Rough figures, taken from calculations and perturbed at random

| Crystal | Space group | System | Theory | Remark | Result |
|---|---|---|---|---|---|
| monoclinic HfO2 | - | interstitial F atom adjacent to Nb at a site normally held by Hf | approximate HSE06 | Nb_Hf–F_i can rearrange into a lower defect | energy of the -1/-2 transition above the valence band top 4.74 eV |
| 4H-SiC | P63mc | F_i interstitial beside S at a C site | approximate HSE06 | - | transition level for +3/+1 relative to the VBM -0.04 eV |
| HfZrO4 | Pc | W on Hf's site, an ordered alloy | approximate HSE06 | some electrons of W_Hf(-3) may be the host's own; some electrons of W_Hf(-4) may be the host's own | energy of the -3/-4 transition above the valence band top 5 eV |
| monoclinic ZrO2 | P21/c | Ca at a Zr site beside C in place of one O atom | approximate HSE06 | the host may rearrange around C_O–Ca_Zr(+2) | energy of the +4/+2 transition above the valence band top 2.23 eV |
| alpha-Al2O3 | R-3c | N in place of one O atom | approximate HSE06 | - | thermodynamic charge transition level (+3/+2) from the valence band 1.05 eV |